Estimates, from a fitted model

For each compound: ML-estimated lattice parameter a [Å]; ML-estimated Debye temperature [K]; ML-estimated bulk modulus K [GPa]
YFe0.45Ni1.55Si2 (I4/mmm): 3.955 458 135
Ba0.3Sr0.7Ti0.5Zr0.5O3 (I4/mcm): 5.366 496 150
Ba4NaNb3S12 (Im-3m): 8.59 260 52
FeGa2.69Al0.31 (P42/mnm): 6.207 411 99
Ni3Zn7 (Im-3m): 7.08 366 115
La2Ni3Ag9As7 (P-6): 8.96 230 89
K2NaLaBr6 (Fm-3m): 11.18 151 15.1
CsTaN2 (Fd-3m): 7.39 232 70
Lu0.54Nd0.46VO4 (I41/amd): 7.25 396 127
BaPtB2O6 (R3c): 6.34 333 83
NaBiF4 (P-6): 6.249 281 53
CaNiS (P-62m): 5.266 377 78
CNi2Mg (Fm-3m): 4.623 367 147
Gd3CoCrS7 (P63): 9.78 289 73
Sr2Tl2CuO6 (I4/mmm): 4.164 298 116
La0.2Pb0.8MnO3 (R-3c): 6.303 385 131
Cs4K2NiSi2O8 (P42/mnm): 9.38 245 42.6
Ir0.44Sn0.56O2 (P42/mnm): 4.665 477 231
Sr3Cu2(ClO2)2 (I4/mmm): 3.943 350 77
Ge0.98Ti0.02O2 (P3121): 5.140 361 44.4
V5Si2.6Ge0.4 (I4/mcm): 8.60 599 188
Rb10Al9H25 (P63/mcm): 7.87 253 14.5
Pr3Ru29Si4O10 (P4/nmm): 7.29 364 241
Ba2.55Sr0.45MoTaO8.5 (R-3m): 6.281 339 86
K0.08Ag0.92Pb4O4Cl (P4/n): 8.95 148 25.5
TaSe0.38Ag3O3.62 (P-43m): 7.54 191 79
Ba3NaBe3B3O9F4 (R3m): 7.68 402 71
Na3ErSi2O7 (P63/mcm): 9.32 479 81
Cu3PNi2 (Fd-3m): 6.91 362 160
SrBiSe2F (P4/nmm): 4.152 195 50
LuIn (Pm-3m): 3.632 178 63
CuCo0.99Re0.01O2 (R-3m): 2.847 484 198